{"compound": "Y2Ag2Te3As2O14", "space_group": "C2/c", "method": "ML-r2SCAN", "CB1–CB2 separation [eV]": 0.03}
{"compound": "monoclinic lithium metaborate", "method": "ML-r²SCAN+rVV10", "CB1–CB2 separation [eV]": 1.00}
{"compound": "Hf3Zr2Cr10O40", "space_group": "P213", "method": "ML-r2SCAN", "CB1–CB2 separation [eV]": 0.00}
{"compound": "Ca3AlIn3Te9", "space_group": "Cmc21", "method": "ML-r²SCAN+rVV10", "CB1–CB2 separation [eV]": 0.10}
{"compound": "tetragonal CsRuF₃", "space_group": "P4/mbm", "method": "ML-r2SCAN", "CB1–CB2 separation [eV]": 0.07}
{"compound": "LaZnInS3", "space_group": "Pnma", "method": "ML-r2SCAN", "CB1–CB2 separation [eV]": 0.02}
{"compound": "Rb2NaLuF6", "space_group": "Fm-3m", "method": "ML-r2SCAN", "CB1–CB2 separation [eV]": 2.20}
{"compound": "orthorhombic NpI₂", "space_group": "Pmn2₁", "method": "ML-r²SCAN+rVV10", "CB1–CB2 separation [eV]": 0.02}
{"compound": "CaNb2Se6", "space_group": "P-31m", "method": "ML-r²SCAN+rVV10", "CB1–CB2 separation [eV]": 0.07}
{"compound": "trigonal Cs₄Ac₂Fe₂BiH₁₃", "space_group": "P3₂", "method": "ML-r2SCAN", "CB1–CB2 separation [eV]": 0.24}
{"compound": "orthorhombic CsAsSe₂", "space_group": "Pbca", "method": "ML-r²SCAN+rVV10", "CB1–CB2 separation [eV]": 0.01}
{"compound": "monoclinic NaTlBeSe₃", "space_group": "Cm", "method": "ML-r²SCAN+rVV10", "CB1–CB2 separation [eV]": 1.78}
{"compound": "Pr2MgPdO6", "space_group": "P21/c", "method": "ML-r2SCAN", "CB1–CB2 separation [eV]": 0.00}
{"compound": "cubic Na₂UTiO₆", "space_group": "Fm3̄m", "method": "ML-r2SCAN", "CB1–CB2 separation [eV]": 0.04}
{"compound": "rhombohedral rubidium hexafluoroarsenate", "space_group": "R3̄", "method": "ML-r2SCAN", "CB1–CB2 separation [eV]": 3.98}
{"compound": "orthorhombic SrMgGe₈AsP₁₃", "space_group": "I2₁2₁2₁", "method": "ML-r2SCAN", "CB1–CB2 separation [eV]": 0.14}
{"compound": "cubic KSc₅S₈", "space_group": "F4̄3m", "method": "ML-r²SCAN+rVV10", "CB1–CB2 separation [eV]": 0.02}
{"compound": "orthorhombic Rb₂CoICl₃", "space_group": "Amm2", "method": "ML-r²SCAN+rVV10", "CB1–CB2 separation [eV]": 0.14}
{"compound": "LiCoS2", "space_group": "P-3m1", "method": "ML-r2SCAN", "CB1–CB2 separation [eV]": 0.55}
{"compound": "rhombohedral Bi₃SbSe₆", "space_group": "R3̄m", "method": "ML-r²SCAN+rVV10", "CB1–CB2 separation [eV]": 0.50}
{"compound": "orthorhombic Cd₃As₄O₃I₃", "space_group": "Pnma", "method": "ML-r²SCAN+rVV10", "CB1–CB2 separation [eV]": 0.00}
{"compound": "rhombohedral lithium hexafluorotantalate", "space_group": "R3̄", "method": "ML-r2SCAN", "CB1–CB2 separation [eV]": 0.00}
{"compound": "monoclinic Zn₃InAlS₆", "space_group": "Cm", "method": "ML-r2SCAN", "CB1–CB2 separation [eV]": 0.71}
{"compound": "HfF4", "space_group": "I41/amd", "method": "ML-r2SCAN", "CB1–CB2 separation [eV]": 0.04}
{"compound": "monoclinic CsTaPS₆", "space_group": "P2₁/c", "method": "ML-r²SCAN+rVV10", "CB1–CB2 separation [eV]": 0.00}
{"compound": "K4USe5", "space_group": "I4/m", "method": "ML-r²SCAN+rVV10", "CB1–CB2 separation [eV]": 0.08}
{"compound": "monoclinic AgBi(SO₄)₂", "space_group": "C2/m", "method": "ML-r2SCAN", "CB1–CB2 separation [eV]": 0.83}
{"compound": "rhombohedral KNa₂BiF₆", "space_group": "R3", "method": "ML-r²SCAN+rVV10", "CB1–CB2 separation [eV]": 0.69}
{"compound": "Rb2PbCe2S6", "space_group": "C2/m", "method": "ML-r²SCAN+rVV10", "CB1–CB2 separation [eV]": 0.05}
{"compound": "orthorhombic GeBi₂S₄", "space_group": "Pnma", "method": "ML-r2SCAN", "CB1–CB2 separation [eV]": 0.05}
{"compound": "monoclinic TlLuP₂O₆", "space_group": "P2₁", "method": "ML-r2SCAN", "CB1–CB2 separation [eV]": 0.14}
{"compound": "triclinic Ge₄H₄N₄O₈", "space_group": "P1̄", "method": "ML-r²SCAN+rVV10", "CB1–CB2 separation [eV]": 1.51}